Task: estimate the ML-DFT-r2SCAN result for AgCrSnSe3 (silver chromium tin selenide) [Cmcm, no. 63].
Answer: longitudinal sound velocity 3.41 km/s

Q: What does ML-DFT-r2SCAN give for intermetallic ErNi2Sn [Fm-3m, no. 225]?
A: The longitudinal sound velocity is 4.25 km/s.